Rough figures, taken from calculations and perturbed at random

Q: What does approximate hybrid DFT (HSE06) give for the O-P pair (O$_\text{C}$–P$_\text{C}$) in 4H-silicon carbide [P6$_{3}$mc]?
A: The binding energy (isolated defects minus complex) for O$_\text{C}^{×}$ + P$_\text{C}^{•}$ ⇌ (O$_\text{C}$-P$_\text{C}$)$^{•}$ is 1.26 eV.

Q: What does approximate hybrid DFT (HSE06) give for C on O's site next to W on Hf's site in monoclinic HfO2 [P21/c] (remark: C_O–W_Hf(+5) has rearranged away from the named sites; the host may rearrange around C_O–W_Hf(+4); C_O–W_Hf can rearrange into a lower defect)?
A: The (5+/4+) charge transition level above the VBM is 1.9 eV.